Surrogate-model predictions for real and hypothetical materials (not simulated directly):

Task: estimate the ML-r2SCAN result for SrAg2GaGe (I4mm).
Answer: reflectivity at 633 nm 49.9 %

Q: What does ML-r2SCAN+rVV10 give for Ba2AuSb3 (Fmmm)?
A: The reflectivity at 633 nm is 46.1 %.

Task: estimate the ML-r2SCAN result for PdH (Fddd).
Answer: reflectivity at 633 nm 51.6 %

Q: What does ML-r2SCAN give for Y4MgCu5 (P4/mmm)?
A: The reflectivity at 633 nm is 56.4 %.

Q: What does ML-r2SCAN give for La6Mg23Ta (Fm-3m)?
A: The reflectivity at 633 nm is 69.2 %.

Task: estimate the ML-r2SCAN result for Y4MoS3 (Cmmm).
Answer: reflectivity at 633 nm 42.8 %

Task: estimate the ML-r2SCAN result for HfScCu4Ru10 (P1).
Answer: reflectivity at 633 nm 69.3 %

Q: What does ML-r2SCAN give for Sr2Ag3Zn2 (Cmcm)?
A: The reflectivity at 633 nm is 70.0 %.

Q: What does ML-r2SCAN give for TiScB4 (Immm)?
A: The reflectivity at 633 nm is 46.0 %.

Task: estimate the ML-r2SCAN result for Ca3PtSn2 (Cmmm).
Answer: reflectivity at 633 nm 65.0 %

Q: What does ML-r2SCAN give for Sn2CaPd3Ba4 (P-4m2)?
A: The reflectivity at 633 nm is 43.9 %.

Task: estimate the ML-r2SCAN+rVV10 result for LaTcSb2 (R-3m).
Answer: reflectivity at 633 nm 44.6 %

Q: What does ML-r2SCAN give for Sc2Cu5Ga3 (R-3m)?
A: The reflectivity at 633 nm is 60.8 %.

Q: What does ML-r2SCAN+rVV10 give for Sc4N3 (R-3m)?
A: The reflectivity at 633 nm is 36.6 %.

Task: estimate the ML-r2SCAN result for MgTiFe2Ru4Rh22 (F-43m).
Answer: reflectivity at 633 nm 76.8 %

Q: What does ML-r2SCAN give for Y3In2Co4Pd3Au2 (Pmma)?
A: The reflectivity at 633 nm is 56.0 %.